1. TlSrRhCl6 (space group P312): ML-r²SCAN+rVV10 predicted band gap E_g 1.8 eV